Estimated by a model fitted to DFT

[surrogate r2SCAN+rVV10] tetragonal Nb4O5(100) grown on orthorhombic antimony selenide (100) (remark: this method failed a lab check: work of separation): work of separation (WoS) = 2 J m-2
[surrogate r2SCAN+rVV10] tetragonal BST50(100) [perovskite (110)] grown on cubic copper vanadium selenide (110): work of separation (WoS) = 0.98 J m-2
[surrogate r2SCAN+rVV10] I4/mmm HfH2(112) on P4/mmm CuAu(101): work of separation (WoS) = 2.51 J m-2
[surrogate r2SCAN+rVV10] Fm-3m TaN(100) on Fddd Sc2Te3(001) (remark: this method failed a lab check: work of separation): work of separation (WoS) = 0.91 J m-2